Properties predicted by machine learning for known or invented materials (not calculations)

compound  theory  remark  bond length averaged over all bonds [Å]
amorphous Te39Pb23Sc20Ti18 oxide  ML-r²SCAN+rVV10  a learned potential made the glass  2.14
amorphous W20Sb15Si15In50  ML-r²SCAN+rVV10  a learned potential made the glass  2.84
glassy Fe51B28Si21  ML-r2SCAN  a learned potential made the glass  2.38
glassy 85.4HfO2–10.4TiO2–4.2Nb2O5 (mol%)  ML-r²SCAN+rVV10  a learned potential made the glass  2.08